{"formula": "Ba5Sb2O11 (010) surface", "sg": "C2/c, No. 15", "case": "from the bulk band edges", "xc": "ML-r2SCAN meta-GGA", "IP [eV]": 3.67}
{"formula": "Sn15Al5O24 (010) surface", "sg": "I222, No. 23", "xc": "an ML model of the study of adsorption in HSE06 (starting from r²SCAN's structures)", "E_ads of CO (HSE06) [eV]": -0.27}
{"formula": "Ni2In2ScLu", "sg": "P-62m, No. 189", "xc": "ML-r2SCAN meta-GGA", "ω_p [eV]": 3.91}
{"formula": "two-layer ZrTe", "xc": "ML-r²SCAN+rVV10", "remark": "this method failed a lab check", "W_sep [J m-2]": 0.493}